Surrogate-model predictions for real and hypothetical materials (not calculations).

Crystal & Symmetry & Case & Method & Remark & Result \\
\hline
iron (110)/1L-MoSe2 junction & - & - & ML-r2SCAN+rVV10 with HSE06 band edges & this method failed a lab check & n-type SBH 0.79 eV \\
HfTaCo4 & P-31m & - & ML-r²SCAN & - & predicted band gap Eg 0.00 eV \\
AlGeO3 & P-31m & N on the O site (N_O) & ML-HSE & further charges may be stable & trap level Et − Ev (0/-) 2.43 eV \\
TiN(001) on Mo-ended MoB2(0001) (rhombohedral MoB2 structure) & - & - & ML-r2SCAN+rVV10 & this method failed a lab check & interfacial cleavage energy 2.98 J/m² \\